Surrogate-model predictions

crystal; symmetry; system; theory; kinetic barrier to long-range diffusion [eV]
NiSi; Pnma; Ga migration by the vacancy mechanism, orthorhombic, on Si's site, paired with a vacancy of Si; ML-predicted r2SCAN; 1.69